Surrogate-model predictions

estimated r2SCAN+rVV10 run on film of BiFeO₃(112̄0) (R3c) on Co₃O₄(110) (Fd3̄m) finished: work of interfacial separation = 2.31 J/m2
estimated r2SCAN+rVV10 run on film of Ni₂Si(001) (Pnma) on Co(0001) (P6₃/mmc) finished: work of interfacial separation = 3.95 J/m2